Neural-network predictions for materials that may not exist (not calculations).

| Compound | Method | Remark | Valence offset (film less substrate) [eV] |
|---|---|---|---|
| R3m MoS2(0001) on F-43m InP(110) | ML-r²SCAN+rVV10 with HSE06 band edges | - | -0.10 |
| SrF2(111) [Fm-3m]/SnO2(110) [P4_2/mnm] | ML-r²SCAN+rVV10 with HSE06 band edges | - | -2.01 |
| K2Se(111) [Fm-3m]/FeSe2(010) [Pnnm] | ML-r²SCAN+rVV10 with HSE06 band edges | - | 0.28 |
| P21/m Bi2In4S9(100) on F-43m ZrCoBi(110) | ML-r²SCAN+rVV10 with HSE06 band edges | - | -1.44 |
| Fm-3m SrF2(110) on Fm-3m Tl2PtCl6(111) | ML-r²SCAN+rVV10 with HSE06 band edges | - | -1.58 |
| LaBr3(10-10) [P6_3/m]/CdSe(110) [F-43m] | ML-r²SCAN+rVV10 with HSE06 band edges | - | -1.45 |
| SrMg2Bi2(0001) [P-3m1]/AlP(100) [F-43m], fit 2 | ML-r²SCAN+rVV10 with HSE06 band edges | - | 1.40 |
| LaCuO2(01-12) [R-3m]/La2SiO5(10-1) [P2_1/c] | ML-r²SCAN+rVV10 with HSE06 band edges | - | 1.42 |
| InBr(010) [Cmcm]/PrOI(001) [P4/nmm] | ML-r²SCAN+rVV10 with HSE06 band edges | 4f levels left out | 2.32 |
| C2/c Ta2O5(100) on R-3c Ga2O3(10-11), fit 3 | ML-r²SCAN+rVV10 with HSE06 band edges | - | 0.47 |
| CaZnF4(101) [I4_1/a]/ZnSe(110) [F-43m] | ML-r²SCAN+rVV10 with HSE06 band edges | - | -4.13 |
| GaN(11-20) [P6_3mc]/Ag2ZnSiS4(010) [Pc] | ML-r²SCAN+rVV10 with HSE06 band edges | - | -0.42 |
| P42/nmc ZrO2(100) on Fm-3m LiF(100) | ML-r²SCAN+rVV10 with HSE06 band edges | - | 2.92 |
| Sr3SiO5(101) [P4/ncc]/SrS2(001) [I4/mcm] | ML-r²SCAN+rVV10 with HSE06 band edges | - | -1.67 |
| Pbcn MgNb2O6(010) on Pnma GdAlO3(001) | ML-r²SCAN+rVV10 with HSE06 band edges | 4f levels left out | -0.63 |
| PtO2(010) [Pnnm]/Sr3GeO(010) [Pnma] | ML-r²SCAN+rVV10 with HSE06 band edges | - | -1.25 |
| InBO3(10-14) [R-3c]/ScTaO4(010) [P2/c] | ML-r²SCAN+rVV10 with HSE06 band edges | - | -0.03 |
| Pm-3m Na3OCl(100) on Ibam SiS2(100) | ML-r²SCAN+rVV10 with HSE06 band edges | - | 1.85 |
| SiC(111)B [F-43m]/SbI3(01-12) [R-3] | ML-r²SCAN+rVV10 with HSE06 band edges | - | -0.38 |
| BiTaO4(010) [Pnna]/AgInO2(01-12) [R-3m] | ML-r²SCAN+rVV10 with HSE06 band edges | - | -0.71 |
| CaNb2O4(010) [Pbcm]/BaS3(101) [P-42_1m] | ML-r²SCAN+rVV10 with HSE06 band edges | - | 1.77 |
| CsPbF3(100) [Pm-3m]/NaMgAs(001) [P4/nmm] | ML-r²SCAN+rVV10 with HSE06 band edges | - | -1.23 |
| BeTe(110) [F-43m]/BeO2H2(001) [P2_12_12_1] | ML-r²SCAN+rVV10 with HSE06 band edges | - | 4.59 |
| P-3m1 La2O2Se(01-11) on P63/mmc MoTe2(0001), fit 2 | ML-r²SCAN+rVV10 with HSE06 band edges | - | -0.15 |
| TmN(100) [Fm-3m]/InP(110) [F-43m] | ML-r²SCAN+rVV10 with HSE06 band edges | 4f levels left out | 0.18 |
| K2PdCl4(100) [P4/mmm]/RbDyS2(0001) [R-3m] | ML-r²SCAN+rVV10 with HSE06 band edges | 4f levels left out | -1.56 |
| P2/c MgWO4(010) on I-4 ZnIn2Te4(100) | ML-r²SCAN+rVV10 with HSE06 band edges | - | -1.85 |
| Pnma LaBO3(101) on Pca21 HfO2(110) | ML-r²SCAN+rVV10 with HSE06 band edges | - | -0.44 |
| Pna21 ZnSiN2(100) on F-43m InP(110) | ML-r²SCAN+rVV10 with HSE06 band edges | - | -1.35 |
| PrCuS2(001) [P2_1/c]/RuSi(100) [P2_13] | ML-r²SCAN+rVV10 with HSE06 band edges | 4f levels left out | -0.65 |
| SrZrO3(001) [Pnma]/Ga2AsP(001) [P-4m2] [zincblende (100)], fit 4 | ML-r²SCAN+rVV10 with HSE06 band edges | - | -3.36 |
| P3121 GeO2(10-11) on F-43m GaN(110) | ML-r²SCAN+rVV10 with HSE06 band edges | - | -2.06 |